Crystal & Symmetry & Functional & Result \\
\hline
TaC(100)/1L-Sb$_2$Te$_3$ & - & ML-r2SCAN+rVV10 & work per unit area to rigidly separate the interface 0.7 J m-2 \\
Li$_2$MnSn$_3$O$_8$ & No. 166 & ML-r2SCAN+U & shear modulus 54 GPa \\
Cs$_2$La$_2$(SeO$_3$)(TeO$_3$)At$_4$ & No. 6 & ML-HSE06 hybrid DFT & formation enthalpy -1.8 eV per atom \\
Y$_2$ScIn$_4$Ga$_2$Pd$_5$F$_{10}$ & No. 59 & ML-r2SCAN meta-GGA & bulk modulus B 74 GPa \\